triclinic Al2CaS6Si [P-1, No. 2] | ML-r²SCAN | CBM effective mass: 0.86 m0
monoclinic MgO6P2 [C2/c, No. 15], substitutional thulium on the magnesium site | ML-HSE (remark: further charges may be stable; 4f levels left out) | (0/-1) CTL above the VBM: 6.43 eV
tetragonal Zr5MgFe4 intermetallic [P4/mmm, No. 123] | ML-r²SCAN | estimated Eg: 0.00 eV
rhombohedral yttrium molybdenum oxide Y3MoO6 (0001) surface [R-3, No. 148] | ML-r²SCAN | specific surface energy: 1.47 J/m2
orthorhombic As3LiO8 [F222, No. 22] | ML-r²SCAN | static εr: 8.4
Li3MgCuTe3 [I-4m2] | ML-HSE | estimated Eg: 2.72 eV
PtIn2 on CdS(10-10) | ML-r²SCAN | interfacial energy γ: 0.76 J/m2
amorphous 83.7SiO2–10.5Al2O3–5.8La2O3 (mol%) | an ML model of a learned potential | ρ_mass: 2.69 g cm⁻³
amorphous Hf0.72Al0.22Si0.06O0.774N0.744 | ML-r2SCAN with HSE06's shift (remark: a learned potential made the glass; this method failed a lab check) | estimated Tauc gap: 3.48 eV
triclinic ordered Hf0.875Zr0.125O2 [P-1, No. 2], substitutional fluorine on the oxygen site | ML-r2SCAN with HSE06 band edges (remark: further charges may be stable) | (+1/0) CTL above the VBM: 4.99 eV
crystalline WZrN2 on amorphous HfO2 with 4.5 O/nm² between them | ML-r²SCAN (remark: a learned potential made the glass) | work per unit area to separate the interface without relaxation: 4.59 J/m2
monolayer MoSi2N4 on As(01-12) | ML-r2SCAN+rVV10 | energy per unit area to separate the interface into unrelaxed slabs: 0.32 J/m2
GaAs1−xSbx (x = 0.0625)–In0.125Al0.875As0.125P0.875 heterointerface on a (001) Si substrate | ML-HSE06 + SOC (remark: this method failed a lab check) | conduction band offset of In0.125Al0.875As0.125P0.875 with respect to GaAs0.9375Sb0.0625: -0.26 eV
monoclinic barium gadolinium tantalum oxide BaGdTa9O25 [C2, No. 5] | ML-r²SCAN | formation enthalpy: -3.23 eV per atom
BaCuSb2O7 [P21/c] | ML-r2SCAN+U | CBM effective mass: 0.61 m0
tetragonal barium strontium molybdenum oxide BaSrMoO4 [I4mm, No. 107] | ML-r²SCAN | estimated Eg: 0.00 eV
tetragonal lithium gadolinium iodide LiGdI4 [I4_1/a, No. 88] | ML-r²SCAN | bulk modulus K: 18.1 GPa
Lu6Si4O17 [P2/c], Si and Lu on each other's sites, charge: 0 | ML-r²SCAN | defect formation energy E_form of a closely spaced antisite pair: 4.38 eV
monoclinic Ga2SeTe2 (110) surface [Cc, No. 9], from the bulk band edges | ML-r2SCAN+rVV10 | VBM depth below vacuum: 5.39 eV
trigonal Al6CSb2 [P-3m1, No. 164] | ML-r²SCAN | estimated Eg: 0.00 eV
amorphous Si0.69Al0.24Sc0.07O1.365N0.32 | ML-HSE (remark: a learned potential made the glass) | estimated electronic gap counting tail states: 4.61 eV
C34H32N2S2 [P-1] | ML-r2SCAN+rVV10 | hole effective mass mh*: 6.6 m0
trigonal calcium yttrium gallium antimonide Ca3Y2Ga2Sb4 (0001) surface [P-3m1, No. 164] | ML-r2SCAN+rVV10 | specific surface energy: 0.70 J/m2
Bi3Ga5O12 [Ia-3d] | ML-r²SCAN | αV/3 at 300 K: 10.9 10⁻⁶/K